Estimates, from a fitted model

# ML-estimated band gap [electron-volts]; ML-estimated polycrystalline Young's modulus [GPa]; ML-estimated volume per atom [Å³/atom]; ML-estimated high-frequency dielectric constant; ML-estimated Debye temperature Θ_D [kelvin]
Ba2ZnO2Cu1.8Fe0.2S2 | 2.0, 100, 17.51, 6.0, 284
ZrNa6B2SO7 | 4.1, 64, 14.02, 2.77, 415
scandium cobalt bromide Sc3CoBr11 | 3.1, 23, 29.9, 3.68, 157
FeGa2.1Al0.9 intermetallic | 0.32, 180, 15.55, 21.6, 429
Mn3Te2Cl2 | 2.5, 37, 25.5, 6.2, 184
NaBi0.85Sb0.15O3 | 2.5, 77, 14.10, 3.82, 307
potassium magnesium sulfide K2MgS2 | 3.9, 33, 27.2, 3.30, 280
TiKAsS5 | 1.5, 34, 24.0, 6.1, 243
LiCr0.15Fe0.85P | 0.19, 110, 13.85, 13.6, 426
Cr2MnSeS3 | 1.4, 80, 19.06, 8.1, 313
Zn0.08Cd0.92SiAs2 | 1.6, 90, 23.4, 10.8, 281
rubidium sodium dysprosium iodide Rb2NaDyI6 (space group P4/nbm) | 3.5, 16, 43.5, 3.39, 114
Bi0.03Cl9Cs3Sb1.97 | 2.9, 18, 33.2, 3.64, 151
Sc0.98Ag0.02FeO3 | 2.1, 220, 10.83, 5.1, 594
HgAgTlGeS4 | 2.0, 37, 24.1, 6.9, 173
AsTeOs | 0.69, 230, 19.56, 17.1, 352